Estimates for ideal, clean interfaces

ML-r2SCAN+rVV10 run on Pbcn W2C(010) on P41212 SiO2(100) (remark: this method failed a lab check: work of separation) finished: separation work = 3.04 J/m²
ML-r2SCAN+rVV10 run on LaCu2 (10-11) (P6/mmm) on a TaB (001) (Cmcm) substrate finished: separation work = 3.09 J/m²
ML-r2SCAN+rVV10 run on La2TiO5 (100) (Pnma) on a NaI (110) (Fm-3m) substrate finished: separation work = 0.61 J/m²
ML-r2SCAN+rVV10 run on CoB (110) (Pnma) on a Cu2ZnGeSe4 (001) (I-42m) substrate (remark: this method failed a lab check: work of separation) finished: separation work = 1.61 J/m²
ML-r2SCAN+rVV10 run on W (110) (Pm-3n) on a ZrRh3 (110) (Pm-3m) substrate finished: separation work = 5.63 J/m²
ML-r2SCAN+rVV10 run on InBi (001) (P4/nmm) on a VB2 (10-12) (P6/mmm) substrate finished: separation work = 1.86 J/m²
ML-r2SCAN+rVV10 run on Au (110) (Fm-3m) on a LaCu2 (10-11) (P6/mmm) substrate finished: separation work = 2.94 J/m²
ML-r2SCAN+rVV10 run on CuZn (110)/ZnTiO3 (10−14) stack (remark: this method failed a lab check: a work of adhesion's change between two substrates) finished: ideal work of separation (W_sep) = 1.03 J/m²
ML-r2SCAN+rVV10 run on TbZn (100) (Pm-3m) on a NaYS2 (0001) (R-3m) substrate (remark: this method failed a lab check: work of separation) finished: separation work = 0.86 J/m²
ML-r2SCAN+rVV10 run on Re (0001)/tetragonal zirconia-structured ZrO2 (101) stack (remark: this method failed a lab check: a work of adhesion's change between two substrates) finished: ideal work of separation (W_sep) = 1.61 J/m²
ML-r2SCAN+rVV10 run on I4/mmm Pt2Si(100) on P21/c ZnAs2(010) (remark: this method failed a lab check: work of separation) finished: separation work = 0.98 J/m²
ML-r2SCAN+rVV10 run on Co2FeAl (110) (Fm-3m) on a Ca3Ti2O7 (100) (Cmc21) substrate (remark: this method failed a lab check: work of separation) finished: separation work = 0.79 J/m²
ML-r2SCAN+rVV10 run on TaTe2 (20-1) (C2/m) on a ScSi (010) (Cmcm) substrate finished: separation work = 1.18 J/m²
ML-r2SCAN+rVV10 run on I4/mmm NbGa3(112) on I-42m NiSi3P4(102) (remark: this method failed a lab check: work of separation) finished: separation work = 1.6 J/m²
ML-r2SCAN+rVV10 run on VTc (100) (Pm-3m) on a PbS (110) (Fm-3m) substrate (remark: this method failed a lab check: work of separation) finished: separation work = 2.78 J/m²
ML-r2SCAN+rVV10 run on Cr (110) (Im-3m) on a Co2FeAl (100) (Fm-3m) substrate finished: separation work = 4.63 J/m²
ML-r2SCAN+rVV10 run on AuSn4 (010) (Ccce) on a Nb5B6 (010) (Cmmm) substrate finished: separation work = 2.75 J/m²
ML-r2SCAN+rVV10 run on NbN (10-12) (P-6m2) on a V3B2 (100) (P4/mbm) substrate finished: separation work = 7.69 J/m²
ML-r2SCAN+rVV10 run on Os (10-10) (P63/mmc) on an IrO2 (100) (P42/mnm) substrate finished: separation work = 3.46 J/m²
ML-r2SCAN+rVV10 run on Fm-3m NbN(100) on Cmcm TlI(001) (remark: this method failed a lab check: work of separation) finished: separation work = 0.71 J/m²
ML-r2SCAN+rVV10 run on RuB2 (100) (Pmmn) on a SiO2 (10-10) (P3221) substrate (remark: this method failed a lab check: work of separation) finished: separation work = 2.55 J/m²
ML-r2SCAN+rVV10 run on Hf2Te (100) (C2/m) on a Nb5N6 (10-10) (P63/mcm) substrate finished: separation work = 2.46 J/m²
ML-r2SCAN+rVV10 run on CuAu3 (110) (Pm-3m) on a TaN (100) (Fm-3m) substrate finished: separation work = 1.96 J/m²
ML-r2SCAN+rVV10 run on Ta4AlC3 (0001) (P63/mmc) on a SrAs (10-10) (P-62m) substrate (remark: this method failed a lab check: work of separation) finished: separation work = 2.37 J/m²
ML-r2SCAN+rVV10 run on Os (0001)/Li3PO4 (110) stack (remark: this method failed a lab check: a work of adhesion's change between two substrates) finished: ideal work of separation (W_sep) = 0.79 J/m²
ML-r2SCAN+rVV10 run on Nb6C5 (11-1) (C2/m) on a ZrTe (10-11) (P-6m2) substrate finished: separation work = 2.99 J/m²
ML-r2SCAN+rVV10 run on AlB2 (10-12) (P6/mmm) on a Mo2N (001) (I41/amd) substrate finished: separation work = 3.38 J/m²
ML-r2SCAN+rVV10 run on ThN (111) (Fm-3m) on a Co2MnSi (111) (Fm-3m) substrate finished: separation work = 4.1 J/m²
ML-r2SCAN+rVV10 run on Ag (110) (Fm-3m) on a SrZrN2 (10-14) (R-3m) substrate (remark: this method failed a lab check: work of separation) finished: separation work = 1.04 J/m²
ML-r2SCAN+rVV10 run on SrIn2P2 (0001) (P63/mmc) on a BaGeF6 (11-20) (R-3m) substrate finished: separation work = 0.45 J/m²
ML-r2SCAN+rVV10 run on Si3Ge (110) (P-4m2) [diamond structure (100)] on a KZnF3 (100) (Pm-3m) substrate finished: separation work = 1.12 J/m²
ML-r2SCAN+rVV10 run on Fm-3m TiC(100) on I-42m V3S(100) finished: separation work = 2.98 J/m²